A fitted model's guesses (not calculations).

When Al2Co4S6O25 (space group #15) is calculated with ML-HSE06 hybrid DFT, the high-frequency dielectric constant is 2.72.

We ran ML-r2SCAN and r2SCAN+rVV10 on YRbSe2 (space group #166) and found that its high-frequency dielectric constant is 4.92.

When Mg5O6 (space group #139) is calculated with ML-r2SCAN meta-GGA, the r2SCAN-calculated ε_inf is 3.05.

We ran ML-r2SCAN meta-GGA on Ca6Ga2As2Se5 (space group P63/mmc) and found that its r2SCAN-calculated ε_inf is 7.07.

We ran ML-r2SCANh on CsSbO(OH)4 (space group P-1) and found that its high-frequency dielectric constant is 2.52.

We ran ML-HSE06 hybrid DFT on Na2Cu2Ge4O11·2H2O (space group P-1) and found that its high-frequency dielectric constant is 2.90.

We ran ML-r2SCAN+U and HSE06 on NbMnNaO4 (space group #62) and found that its high-frequency dielectric constant is 3.51.

We ran ML-HSE06 hybrid DFT on Al2SnS4 (space group #66) and found that its high-frequency dielectric constant is 6.43.

We ran ML-r2SCAN meta-GGA on ZrMnSi2P2Se12 (space group P1) and found that its r2SCAN-calculated ε_inf is 6.91.

When GaONH2 (space group #3) is calculated with ML-r2SCAN meta-GGA, the r2SCAN-calculated ε_inf is 3.04.

We ran ML-HSE06 hybrid DFT on rruffite (Ca2Cu(AsO4)2·2H2O) and found that its high-frequency dielectric constant is 2.94.

We ran ML-r2SCAN meta-GGA on LiKSe2O7 (space group #2) and found that its high-frequency dielectric constant is 2.54.

We ran ML-r2SCAN meta-GGA on GaNaSe2 (space group #140) and found that its r2SCAN-calculated ε_inf is 5.90.

We ran ML-HSE06 hybrid DFT on YBiSc2B4O12 (space group #1) and found that its high-frequency dielectric constant is 3.54.

When NbAcBa2O6 (space group #148) is calculated with ML-r2SCAN meta-GGA, the high-frequency dielectric constant is 4.37.

We ran ML-HSE06 hybrid DFT on MoBiCaNaO6 (space group #4) and found that its high-frequency dielectric constant is 3.97.

When yttrium hydroxide (Y(OH)3) (space group #176) is calculated with ML-HSE06 hybrid DFT, the high-frequency dielectric constant is 2.97.

When Mn3Na2Cl8 (space group #6) is calculated with ML-r2SCAN meta-GGA, the r2SCAN-calculated ε_inf is 2.90.

When Zn3CdO4 (space group Cmc21) is calculated with ML-r2SCAN meta-GGA, the r2SCAN-calculated ε_inf is 4.88.

We ran ML-r2SCAN meta-GGA on Hg2GeO4 (space group #15) and found that its high-frequency dielectric constant is 4.90.

When ScC7N8 (space group #8) is calculated with ML-r2SCAN meta-GGA, the high-frequency dielectric constant is 3.17.

When HfMg4Mo6O18 (space group P-43n) is calculated with ML-HSE06 hybrid DFT, the high-frequency dielectric constant is 4.94.

We ran ML-r2SCAN meta-GGA on MgGe2B12 (space group #74) and found that its r2SCAN-calculated ε_inf is 9.0.

When Ti3AlNaO8 (space group #2) is calculated with ML-r2SCAN meta-GGA, the high-frequency dielectric constant is 4.36.

We ran ML-HSE06, on the structure from r2SCAN on Co2CrMnSc2S8 (space group #14) and found that its high-frequency dielectric constant is 9.3.

When CuBi3S5 (space group #12) is calculated with ML-r2SCAN meta-GGA, the high-frequency dielectric constant is 14.2.

When La2BAlS6 (space group #148) is calculated with ML-HSE06 hybrid DFT, the high-frequency dielectric constant is 6.66.

We ran ML-HSE06, on the structure from r2SCAN+rVV10 on Ag4B4SeS7 (space group I-42d) and found that its high-frequency dielectric constant (HSE06) is 6.47.

We ran ML-r2SCAN meta-GGA on PbMgLa2N4 (space group I-42m) and found that its r2SCAN-calculated ε_inf is 8.2.

When NiCd2Mg2O5 (space group #12) is calculated with ML-r2SCAN meta-GGA, the r2SCAN-calculated ε_inf is 4.57.

When MnLu14Sr7Te28Se (space group #62) is calculated with ML-HSE06 hybrid DFT, the high-frequency dielectric constant is 7.56.

When HgAg2SiS4 (space group #121) is calculated with ML-r2SCAN meta-GGA, the high-frequency dielectric constant is 6.90.